Machine-learning estimates for possibly hypothetical materials (not first-principles results).

ML-HSE06 run on SnPbLi2Cl6 (R3) finished: predicted E_gap = 4.46 eV
ML-r2SCAN+rVV10 run on single-layer WSi2N4 on a dicalcium nitride electrode finished: unrelaxed interfacial cleavage energy = 0.77 J/m²